Task: estimate the ML-HSE result for Cu3Pd4HfV16O48 (C2).
Answer: predicted band-gap energy 1.28 eV

Task: estimate the ML-r²SCAN result for a dilute Rh solute in In (indium) (I4/mmm).
Answer: heat of solution ΔH_sol from the pure element -0.12 eV

Task: estimate the ML-r2SCAN+rVV10 result for non-crystalline GeTeS3 (remark: a learned potential made the glass).
Answer: ΔE_f -0.12 eV atom⁻¹

Task: estimate the ML-HSE result for In4 O9 Sr3(1 0 0) surface (P-1) (from the bulk band edges).
Answer: ionisation energy 5.73 eV

Q: What does ML-r²SCAN give for crystalline NbSbN2/amorphous HfO2, with 2 O/nm² at the interface (remark: a learned potential made the glass)?
A: The W_sep (unrelaxed) is 2.85 J m-2.

Task: estimate the ML-HSE result for Cs2CaHgF6 (Fm-3m).
Answer: predicted band-gap energy 5.43 eV

Q: What does ML-r2SCAN+rVV10 with HSE06 band edges give for a NaYS2 (0001)/Ca2AsI (10-14) junction?
A: The valence band offset ΔE_v (positive if lower in Ca2AsI) is -1.65 eV.

Q: What does ML-r2SCANh give for ScGeBSe4 (R-3m)?
A: The predicted band-gap energy is 1.59 eV.